Machine-learning estimates, not calculations

| Crystal | Theory | Remark | Interface separation energy [J/m2] |
|---|---|---|---|
| Im-3m Cr (100)/P4/mmm TiAl (110) | ML-estimated r²SCAN+rVV10 | - | 3.79 |
| Pm-3m YAg (110)/I-42d CuInSe2 (110) | ML-estimated r²SCAN+rVV10 | this method failed a lab check: work of separation | 1.81 |